Rough figures, taken from calculations and perturbed at random

Within approximate HSE06, the 1NN complex of C at a site normally held by O with Mg substituting for Hf in polar orthorhombic HfO2 (remark: C_O–Mg_Hf(-2) has rearranged away from the named sites; the host may rearrange around C_O–Mg_Hf(-2)) is found to have a -1/-2 level relative to the VBM of 4.15 eV.